# Machine-learning estimates for possibly hypothetical materials (not first-principles results)

amorphous As73Ta23Sc4 oxide | ML-r²SCAN (remark: a learned potential made the glass) | estimated Eg including tail states 3.41 eV
Te0.58Ge0.42 glass | ML-r2SCAN+D3 (remark: a learned potential made the glass) | estimated electronic band gap ignoring tail states 0.91 eV
Se0.46Te0.19Ga0.17Ge0.13As0.05 glass | ML-r2SCAN+D3 (remark: a learned potential made the glass) | estimated electronic band gap ignoring tail states 1.39 eV
silicon yttrium oxynitride glass (Si0.7Y0.3O1.147N0.469) | ML-r²SCAN (remark: a learned potential made the glass) | estimated Eg including tail states 3.67 eV